Estimates, from a fitted model

ML-estimated volume per atom [Å³]
Ca₂Zn₂As₃ is 22
K₂LiAg₃Ba₆N₆ is 24
Zr₃Ti₇C₄N₄O₂₂ is 11.9
CoK₂F₅ is 15.3
F₁₂OTi₁₁ (space group P1̄, #2) is 12.1
CsTiPO₅ is 14.7
CoCu₂SiSe₄ is 21
Cs2AgSb is 41
K₄B₉Se₉ is 23
Li₃P₁₅F₂ is 18.8
MgSeS3 is 22
Cs₂Ca₄WSi₄O₁₆ is 14.7
CsGdNb2O7 is 15.1
SmPtSb is 24
Zr9H4Cl3OF is 15.9
Cs₂NaVBr₆ is 33
C₄H₁₉Cs₁₉Cd₇N₄S₁₉ (space group Cmcm, #63) is 24
In₄Sn₃Br₁₂ is 33
ZnH₄C₅N₁₀ (space group P1̄, #2) is 11.2
CuH₈C₆IO₂ is 11.6
Ca₀.₂Cd₀.₈PH₅C₂O₄ is 10.6
HAlW₂O₈ is 11.9
H₈B₂SN₄O₄ is 9.4
Y₂CSnO₇ (space group Fd3̄m, #227) is 11.9
CdNi3Sb is 14.6
Yb₄Ge₃H₆O₉ is 11.7
YbGaBi is 27
NaAl₃As₂H₄O₁₂ (space group P2₁/c, #14) is 9.7
Cs₂SbCl₄ is 37
Lu₄Cu₅Ge₆ is 17.0
YLaPd₃ is 21
Mn₃As₂H₂₄O₈N₈ is 9.3